Q: What does ML-DFT (r2SCAN) give for FFe₂AsN₂ (P-1)?
A: The shear modulus is 31 GPa.

Task: estimate the ML-DFT (r2SCAN) result for Rb3YSn2O7 (P63/mcm).
Answer: shear modulus 52 GPa

Task: estimate the ML-DFT (r2SCAN) result for Ga2SiNi8PRu (C2/m).
Answer: shear modulus 75 GPa

Task: estimate the ML-DFT (r2SCAN) result for Sc₈ThPb₂Se₈ (C2).
Answer: shear modulus 41 GPa